Estimates for ideal, clean interfaces

Crystal & Functional & Remark & Interfacial work of separation [J/m2] \\
\hline
rhombohedral Bi(01$\bar{1}$2) on top of tetragonal ZnF$_2$(101) & surrogate r2SCAN+rVV10 & this method failed a lab check: work of separation & 0.34 \\
cubic CoGa(110) on top of tetragonal BaSrTi$_2$O$_6$(100) [perovskite (110)] & surrogate r2SCAN+rVV10 & this method failed a lab check: work of separation & 1.09 \\
Fm-3m YH2(110) on Fd-3m LuIr2(100) & surrogate r2SCAN+rVV10 & - & 3.27 \\
cubic ScB$_{12}$(110) on top of rhombohedral ZnTiO$_3$(10$\bar{1}$4) & surrogate r2SCAN+rVV10 & this method failed a lab check: work of separation & 2.69 \\
tetragonal TaO$_2$(100) on top of cubic NbO(100) & surrogate r2SCAN+rVV10 & - & 2.22 \\
Mg(0001)/HfO$_2$(001) (baddeleyite type) interface & surrogate r2SCAN+rVV10 & this method failed a lab check: a work of adhesion's change between two substrates & 1.12 \\
hexagonal TaB$_2$(0001) on top of tetragonal YSi$_2$(001) & surrogate r2SCAN+rVV10 & - & 4.45 \\
W(110) [Im$\bar{3}$m] on top of orthorhombic SrCaSi(100) & surrogate r2SCAN+rVV10 & this method failed a lab check: work of separation & 1.21 \\
cubic LuMg(110) on top of cubic Xe(111) & surrogate r2SCAN+rVV10 & this method failed a lab check: work of separation & 0.19 \\
Pm-3m NbIr3(100) on Im-3m Mo(100) & surrogate r2SCAN+rVV10 & - & 5.48 \\
trigonal MgO$_2$H$_2$(0001) on top of hexagonal GaN(10$\bar{1}$0) & surrogate r2SCAN+rVV10 & - & 1.13 \\
orthorhombic HfGe$_2$(010) on top of rhombohedral Pd$_{20}$Te$_7$(01$\bar{1}$2) & surrogate r2SCAN+rVV10 & - & 2.92 \\